Estimates for ideal, clean interfaces

| crystal | theory | work of separation (WoS) [J/m²] |
|---|---|---|
| film of ZrSiS(001) on CuAu(110) | estimated r2SCAN+rVV10 | 1.01 |